Estimated by a model fitted to DFT

According to ML-predicted HSE06, the first-neighbour pair formed by one Fe atom in place of a host Ga atom and one Mn atom in an interstitial position in zinc-blende GaP (remark: shallow levels aren't counted) has a E(0/-1) − E_VBM of 1.73 eV.
At the ML-predicted HSE06 level, a vacant Sn site immediately neighbouring C occupying one O site in tetragonal rutile SnO2 (remark: shallow levels aren't counted) shows a transition level above valence band (+5/+4) of 0.57 eV.
According to ML-predicted HSE06, a nearest-neighbor pair of a Co interstitial and a V_In vacancy in zinc-blende InP (remark: shallow levels aren't counted) has a ε(+2/0) referenced to the valence band edge of 0.02 eV.
According to ML-HSE06, P occupying one Si site with an extra Be atom between lattice sites as its nearest neighbour in 4H-SiC (P63mc) (remark: shallow levels aren't counted) has a position of the +3/+1 level above the VBM of 1.29 eV.
According to ML-estimated DFT-HSE06, the complex formed by the F interstitial and the vanadium interstitial in AlAs (aluminum arsenide) (remark: shallow levels aren't counted) has a (+/0) defect level above the top of the valence band of 1.06 eV.
At the ML-estimated HSE06 level, the F_N-Se_N pair in wurtzite GaN (remark: shallow levels aren't counted) shows a ε(+3/+1) referenced to the valence band edge of 1.95 eV.
At the ML-predicted HSE06 level, the Si-on-In substitution and the V_Zn defect side by side in crystalline InGaZnO4, with Ga and Zn ordered in rows (remark: shallow levels aren't counted) shows a +2/-1 thermodynamic level (from VBM) of 0.96 eV.
At the ML-HSE06 level, a nearest-neighbor pair of an O interstitial and an extra, interstitial Cr atom in diamond cubic Si (Fd-3m) (remark: shallow levels aren't counted) shows a ε(+1/0) above the valence band maximum of 1.13 eV.
At the ML-estimated HSE06 level, a nearest-neighbor pair of a chromium atom at an interstitial site and yttrium in place of one lanthanum atom in rhombohedral LaAlO3 (remark: shallow levels aren't counted) shows a ε(+1/0) − E_V of 4.06 eV.
At the estimated HSE06 level, the Li_Mo-Lu_Mo complex in bulk 2H-MoS2 (remark: shallow levels aren't counted) shows a thermodynamic -2/-3 level above the valence band of 1.31 eV.
According to estimated HSE06, a missing Ti atom next to a K interstitial in anatase TiO2 (remark: shallow levels aren't counted) has a +1/-3 charge-state transition energy above the VBM of 1.74 eV.
According to ML-HSE06, a nearest-neighbor pair of a V_W vacancy and titanium at a tungsten site in 2H-WSe2 (remark: shallow levels aren't counted) has a (-2/-3) level measured from the valence band maximum of 1.34 eV.
According to ML-estimated HSE06, selenium at an oxygen site beside a boron atom occupying an indium site in bixbyite In2O3 (remark: shallow levels aren't counted) has a ε(+6/+4) above the valence band maximum of 0.54 eV.
According to ML-estimated HSE06, a missing O atom beside a C atom occupying an O site in alpha-quartz GeO2 (P3121) (remark: shallow levels aren't counted) has a E(0/-1) − E_VBM of 4.35 eV.
At the ML-estimated HSE06 level, the Be_La-V_La complex in A-La2O3 (remark: shallow levels aren't counted) shows a 0/-1 charge-state transition energy above the VBM of 1.26 eV.
According to ML-predicted HSE06, an extra, interstitial N atom paired with an extra, interstitial N atom in α-quartz SiO2 (remark: shallow levels aren't counted) has a 0/-2 level relative to the VBM of 5.56 eV.
At the surrogate HSE06 level, a nearest-neighbor pair of an extra, interstitial hydrogen atom and an oxygen atom occupying a hafnium site in polar orthorhombic HfO2 (remark: shallow levels aren't counted) shows a -5/-6 thermodynamic level (from VBM) of 5.82 eV.
At the ML-predicted HSE06 level, the nearest-neighbour configuration of a vacant N site and interstitial Be in wurtzite AlN (P63mc) (remark: shallow levels aren't counted) shows a transition level for +3/+2 relative to the VBM of 2.3 eV.
At the estimated HSE06 level, the Sb-on-Zn substitution adjacent to O at a site normally held by Te in zinc-blende ZnTe (remark: shallow levels aren't counted) shows a ε(+1/0) − E_V of 1.27 eV.
At the ML-HSE06 level, Re at a Sc site next to a Na interstitial in bixbyite Sc2O3 (remark: shallow levels aren't counted) shows a +1/0 level, VBM-referenced of 4.7 eV.
According to surrogate HSE06, an interstitial H atom and Cu at an interstitial site on neighbouring sites in β-Ga2O3 (remark: shallow levels aren't counted) has a transition level above valence band (+3/+2) of 1.47 eV.
At the ML-predicted HSE06 level, a Se atom occupying a N site paired with the N vacancy in beta-Si3N4 (P63/m) (remark: shallow levels aren't counted) shows a transition level for -2/-3 relative to the VBM of 5.6 eV.
According to ML-HSE06, a single F atom replacing O as a nearest neighbour of the Fe_Al substitutional defect in α-Al2O3 (remark: shallow levels aren't counted) has a (-1/-2) level measured from the valence band maximum of 7.58 eV.
At the surrogate HSE06 level, a single Ta atom replacing Ga in the first coordination shell of a single B atom replacing Ga in zinc-blende GaAs (F-43m) (remark: shallow levels aren't counted) shows a transition level for +1/0 relative to the VBM of 0.9 eV.
At the ML-predicted HSE06 level, Ga occupying one Hf site directly beside the La_Hf substitutional defect in Hf0.5Zr0.5O2 in hafnia's polar orthorhombic form, with Hf and Zr in alternate (001) planes (remark: shallow levels aren't counted) shows a transition level for 0/-2 relative to the VBM of 1.28 eV.
At the ML-predicted HSE06 level, a nearest-neighbor pair of a niobium atom occupying a silicon site and substitutional beryllium on the zirconium sublattice in zircon, ZrSiO4 (remark: shallow levels aren't counted) shows a transition level above valence band (0/-1) of 0.99 eV.
At the ML-HSE06 level, the first-neighbour pair formed by Se on the N sublattice and the F_i defect in BN (F-43m) (remark: shallow levels aren't counted) shows a position of the +1/0 level above the VBM of 0.56 eV.
According to ML-estimated HSE06, Ca on Si's site next to a vacancy of O in Si2N2O (Cmc21) (remark: shallow levels aren't counted) has a ε(0/-1) referenced to the valence band edge of 3.08 eV.
At the ML-estimated HSE06 level, the Fe_Be-V_O pair in wurtzite BeO (P63mc) (remark: shallow levels aren't counted) shows a ε(-1/-2) − E_V of 7.78 eV.
At the ML-HSE06 level, an extra, interstitial Si atom beside a Si interstitial in SiGe, ordered as zinc blende (the real alloy is random) (remark: shallow levels aren't counted) shows a transition level above valence band (+2/0) of 0.32 eV.
At the ML-estimated HSE06 level, substitutional lutetium on the hafnium sublattice paired with a magnesium atom occupying a hafnium site in hafnon, HfSiO4 (remark: shallow levels aren't counted) shows a transition level for +1/0 relative to the VBM of 0.21 eV.
According to surrogate HSE06, F at a site normally held by S immediately neighbouring the Co interstitial in zinc-blende ZnS (remark: shallow levels aren't counted) has a transition level above valence band (0/-1) of 3.36 eV.